Estimated by a model fitted to DFT

GdGaO3 (110) (Pnma) covered by MgPdF6 (01-12) (R-3) by surrogate r²SCAN+rVV10 -> work of separation (WoS) 2.35 J/m^2
Fm-3m YB12(110) on Fm-3m Cu(110) by surrogate r²SCAN+rVV10 -> work of separation (WoS) 3.27 J/m^2
ZnCN2 (110) (I-42d) covered by TiSi (001) (Pnma) by surrogate r²SCAN+rVV10 (remark: this method failed a lab check: work of separation) -> work of separation (WoS) 1.03 J/m^2
SrGeTeO6 (11-22) (P312) covered by Pd (111) (Fm-3m) by surrogate r²SCAN+rVV10 (remark: this method failed a lab check: work of separation) -> work of separation (WoS) 1.2 J/m^2
Be (0001) (P63/mmc) covered by ScB2 (0001) (P6/mmm) by surrogate r²SCAN+rVV10 -> work of separation (WoS) 4.43 J/m^2
I4/mmm In(001) on Fm-3m HfC(100) by surrogate r²SCAN+rVV10 -> work of separation (WoS) 1.6 J/m^2
MgTiO3 (0001) (ilmenite type) covered by Os (0001) by surrogate r²SCAN+rVV10 (remark: this method failed a lab check: a work of adhesion's change between two substrates) -> interfacial cleavage energy 0.91 J/m^2
BaSnO3 (100) (Pm-3m) covered by MnIr (110) (P4/mmm) by surrogate r²SCAN+rVV10 (remark: this method failed a lab check: work of separation) -> work of separation (WoS) 2.38 J/m^2
ZnFe2O4 (111) (Fd-3m) covered by LaB6 (111) (Pm-3m) by surrogate r²SCAN+rVV10 (remark: this method failed a lab check: work of separation) -> work of separation (WoS) 1.63 J/m^2
TaSb2 (001) (C2/m) covered by TiSe (10-10) (P63/mmc) by surrogate r²SCAN+rVV10 -> work of separation (WoS) 1.74 J/m^2
Pm-3m MgAu(111) on Fd-3m YIr2(111) by surrogate r²SCAN+rVV10 -> work of separation (WoS) 3 J/m^2
MgIn2S4 (100) (Fd-3m) covered by NaLuS2 (10-14) (R-3m) by surrogate r²SCAN+rVV10 -> work of separation (WoS) 0.47 J/m^2